Estimated by a model fitted to DFT

formula & symmetry & case & theory & result \\
\hline
wurtzite AlN & - & one W atom in place of a host Al atom paired with Be substituting for Al at nearest-neighbour distance & ML-predicted HSE06 & complex binding energy for total charge +2 1.63 eV \\
Al2O3 & R-3c & Sc migration by the interstitial mechanism, corundum, charge +3 & estimated r2SCAN & rate-limiting migration barrier 3.64 eV \\